None of the values below was calculated or measured; each is a machine-learned estimate of what the named method would yield. Some random noise has been added.

The entry for a pair of adjacent defects in monolayer MoS2 comprising the Sb_Mo substitutional defect and one S atom adsorbed on the sheet records the estimated HSE06 binding energy (drop in energy from two distant neutral defects to one neutral pair) as about 0.7 eV.
Going by estimated HSE06, the pair binding strength (energy by which the neutral pair lies below its separate neutral constituents) for Be substituting for Si adjacent to W at an interstitial site in SiGe, ordered as zinc blende (the real alloy is random) should be 2.4 eV.
The interface segregation energy (lowest-energy interface site minus semiconductor bulk site) that estimated r2SCAN assigns to a single Zr interstitial at an interface site in the Ag3Sn/Si(001) stack (remark: an idealized interface) is about -1.9 eV.
Using estimated HSE06, we find that the total binding energy for the vacancy-centred CAlV cluster in silicon (remark: all defects neutral) is 1.7 eV.
For a system consisting of the W(110)/S-ended Ti2SC(0001) (211 MAX structure) junction incorporating Ti at a coverage of 1 ML (remark: not checked against measurements), the estimated r2SCAN relaxed separation energy per unit area is 3.43 J/m².
The short answer is that the estimated r2SCAN segregation energy (final minus initial energy as the dopant leaves the semiconductor interior for the best interface site) for a single Ru interstitial placed at the YS-on-Si(111) interface (remark: an idealized interface) is -0.7 eV.
Checked the estimated HSE06 pair binding energy (neutral charge states, negative if unbound) for an extra Pd atom between lattice sites and W at a site normally held by B side by side in cubic BN and got about 1.9 eV.
In this work, the relaxed work of adhesion for Os(0001) on MnP-type NiGe(111) with an amount of F equivalent to 2/3 ML between them (remark: not checked against measurements) at the estimated r2SCAN level is 0.63 J/m².
If you need the work of separation (relaxed separated slabs minus the joined interface, per unit area, with the impurity on its preferred side) for the In(101)/Mo2N(100) (anti-anatase structure) junction incorporating B at 8.9 atoms per nm² (remark: not checked against measurements), estimated r2SCAN gives 0.82 J/m².
At the estimated HSE06 level, the neutral complex binding energy for SiGe, ordered as zinc blende (the real alloy is random) with the Co_i defect sitting right next to Sc on the Si sublattice is 1.15 eV.
Based on estimated r2SCAN+rVV10, the relaxed work of separation (impurity left on the energetically preferred surface) for a film of Pd(111) on ZnWO4(010) (wolframite structure) with 2.2e14 F atoms per square centimetre at the interface (remark: this method failed a lab check: a work of adhesion's change between two substrates) is estimated at 0.82 J/m².
If you need the pair binding strength (energy by which the neutral pair lies below its separate neutral constituents) for Re occupying one B site adjacent to an interstitial C atom in BAs, estimated HSE06 gives about 2.0 eV.
With exchange and correlation described by estimated HSE06, the pair binding strength (energy by which the neutral pair lies below its separate neutral constituents) for the nearest-neighbour configuration of the As-on-Si substitution and the Be-on-N substitution in orthorhombic Si2N2O is about 5.25 eV.
